Surrogate-model predictions

estimated HSE06 predicts that Bi on Si's site next to interstitial F in 4H-SiC (P63mc) has a charge-conserving binding energy for Bi_Si(+1) + F_i(-1) → Bi_Si–F_i(0) of 0.9 eV.
estimated HSE06 gives Y on Hf's site next to interstitial N in monoclinic HfO2 a complex binding energy, Y_Hf(-1) + N_i(-3) → Y_Hf–N_i(-4) of -0.35 eV.
surrogate HSE06 predicts that a nearest-neighbor pair of Sc on the Ga site and a Lu_Ga substitution in wurtzite GaN has a neutral complex dissociation energy of -0.01 eV.